ML estimates for real and hypothetical materials:

BiLuO3/La0.5Bi0.5In0.5Lu0.5O3, pseudomorphic on KTaO3(001); an ML model of a dielectric-dependent hybrid + spin-orbit coupling (remark: this method failed a lab check); Ec(La0.5Bi0.5In0.5Lu0.5O3) - Ec(BiLuO3) 0.34 eV
LaIn0.5Y0.5O3/KTa0.5Nb0.5O3 on Ba0.5Pb0.5TiO3(001); an ML model of a dielectric-dependent hybrid + spin-orbit coupling (remark: this method failed a lab check); Ec(KTa0.5Nb0.5O3) - Ec(LaIn0.5Y0.5O3) -3.14 eV
β-Al0.25In0.25Ga1.5O3/β-AlIn0.25Ga0.75O3, pseudomorphic on β-Al0.5Ga1.5O3(010); an ML model of a dielectric-dependent hybrid + spin-orbit coupling (remark: this method failed a lab check); Ec(β-AlIn0.25Ga0.75O3) - Ec(β-Al0.25In0.25Ga1.5O3) 0.65 eV
LaGaO3/La0.5Y0.5ScO3, pseudomorphic on BaTiO3(001); an ML model of a dielectric-dependent hybrid + spin-orbit coupling (remark: this method failed a lab check); Ec(La0.5Y0.5ScO3) - Ec(LaGaO3) 0.84 eV
Ba0.5Pb0.5TiO3/PbTiO3, pseudomorphic on PbHfO3(001); an ML model of a dielectric-dependent hybrid + spin-orbit coupling (remark: this method failed a lab check); Ec(PbTiO3) - Ec(Ba0.5Pb0.5TiO3) 0.03 eV
SrSn0.5Ti0.5O3/K0.5Ag0.5Nb0.5Sb0.5O3, pseudomorphic on SrTiO3(001); an ML model of a dielectric-dependent hybrid + spin-orbit coupling (remark: this method failed a lab check); Ec(K0.5Ag0.5Nb0.5Sb0.5O3) - Ec(SrSn0.5Ti0.5O3) -0.82 eV
NaTaO3/YAl0.75Sc0.25O3 on LaAlO3(001); an ML model of a dielectric-dependent hybrid + spin-orbit coupling (remark: this method failed a lab check); Ec(YAl0.75Sc0.25O3) - Ec(NaTaO3) 2.79 eV
Ba0.5Ca0.5HfO3/CaZr0.75Ti0.25O3 on PrScO3(001); an ML model of a dielectric-dependent hybrid + spin-orbit coupling (remark: this method failed a lab check); Ec(CaZr0.75Ti0.25O3) - Ec(Ba0.5Ca0.5HfO3) -0.94 eV
β-(Al0.75In0.25)2O3/β-Al1.25In0.5Ga0.25O3, pseudomorphic on β-In0.25Ga1.75O3(010); an ML model of a dielectric-dependent hybrid + spin-orbit coupling (remark: this method failed a lab check); Ec(β-Al1.25In0.5Ga0.25O3) - Ec(β-Al1.5In0.5O3) -0.39 eV
β-(Al0.75Ga0.25)2O3/β-AlGaO3, pseudomorphic on β-Ga2O3(010); an ML model of a dielectric-dependent hybrid + spin-orbit coupling (remark: this method failed a lab check); Ec(β-AlGaO3) - Ec(β-Al1.5Ga0.5O3) -0.38 eV
β-Al0.75In0.25GaO3/β-Al1.5In0.25Ga0.25O3, pseudomorphic on β-Al0.75In0.25GaO3(−201); an ML model of a dielectric-dependent hybrid + spin-orbit coupling (remark: this method failed a lab check); Ec(β-Al1.5In0.25Ga0.25O3) - Ec(β-Al0.75In0.25GaO3) 0.48 eV
SrSnO3/PbHfO3, pseudomorphic on YSc0.25In0.75O3(001); an ML model of a dielectric-dependent hybrid + spin-orbit coupling (remark: this method failed a lab check); Ec(PbHfO3) - Ec(SrSnO3) 0.41 eV
K0.5Ag0.5NbO3/LaAl0.75In0.25O3 on Sr0.5Ca0.5SnO3(001); an ML model of a dielectric-dependent hybrid + spin-orbit coupling (remark: this method failed a lab check); Ec(LaAl0.75In0.25O3) - Ec(K0.5Ag0.5NbO3) 3.10 eV
Ba0.5Sr0.5ZrO3/SrZrO3, pseudomorphic on LaAlO3(001); an ML model of a dielectric-dependent hybrid + spin-orbit coupling (remark: this method failed a lab check); Ec(SrZrO3) - Ec(Ba0.5Sr0.5ZrO3) 0.35 eV
KNbO3/SrSn0.5Ti0.5O3, pseudomorphic on PbSn0.5Ti0.5O3(001); an ML model of a dielectric-dependent hybrid + spin-orbit coupling (remark: this method failed a lab check); Ec(SrSn0.5Ti0.5O3) - Ec(KNbO3) 1.90 eV
β-Al0.75In0.25GaO3/β-(Al0.25Ga0.75)2O3, pseudomorphic on β-Al1.25In0.25Ga0.5O3(010); an ML model of a dielectric-dependent hybrid + spin-orbit coupling (remark: this method failed a lab check); Ec(β-Al0.5Ga1.5O3) - Ec(β-Al0.75In0.25GaO3) -0.01 eV
β-(Al0.75In0.25)2O3/β-Al0.5In0.5GaO3, pseudomorphic on β-Al0.25Ga1.75O3(010); an ML model of a dielectric-dependent hybrid + spin-orbit coupling (remark: this method failed a lab check); Ec(β-Al0.5In0.5GaO3) - Ec(β-Al1.5In0.5O3) -0.93 eV
La0.5Bi0.5ScO3/K0.5Ag0.5Nb0.75Sb0.25O3, pseudomorphic on LaInO3(001); an ML model of a dielectric-dependent hybrid + spin-orbit coupling (remark: this method failed a lab check); Ec(K0.5Ag0.5Nb0.75Sb0.25O3) - Ec(La0.5Bi0.5ScO3) -1.54 eV
PbTiO3/CaZr0.5Ge0.5O3, pseudomorphic on SrTiO3(001); an ML model of a dielectric-dependent hybrid + spin-orbit coupling (remark: this method failed a lab check); Ec(CaZr0.5Ge0.5O3) - Ec(PbTiO3) 2.59 eV
β-AlIn0.25Ga0.75O3/β-(Al0.75Ga0.25)2O3, pseudomorphic on β-AlGaO3(−201); an ML model of a dielectric-dependent hybrid + spin-orbit coupling (remark: this method failed a lab check); Ec(β-Al1.5Ga0.5O3) - Ec(β-AlIn0.25Ga0.75O3) 0.66 eV
β-Al1.5In0.25Ga0.25O3/β-Al0.75Ga1.25O3 on β-Al0.25In0.25Ga1.5O3(010); an ML model of a dielectric-dependent hybrid + spin-orbit coupling (remark: this method failed a lab check); Ec(β-Al0.75Ga1.25O3) - Ec(β-Al1.5In0.25Ga0.25O3) -0.21 eV
β-AlGaO3/β-Al1.5In0.25Ga0.25O3 on β-AlGaO3(010); an ML model of a dielectric-dependent hybrid + spin-orbit coupling (remark: this method failed a lab check); Ec(β-Al1.5In0.25Ga0.25O3) - Ec(β-AlGaO3) -0.19 eV
BiAl0.5Sc0.5O3/CaSnO3, pseudomorphic on KNbO3(001); an ML model of a dielectric-dependent hybrid + spin-orbit coupling (remark: this method failed a lab check); Ec(CaSnO3) - Ec(BiAl0.5Sc0.5O3) 0.13 eV
PbHfO3/KTaO3 on SrZr0.5Hf0.5O3(001); an ML model of a dielectric-dependent hybrid + spin-orbit coupling (remark: this method failed a lab check); Ec(KTaO3) - Ec(PbHfO3) -0.56 eV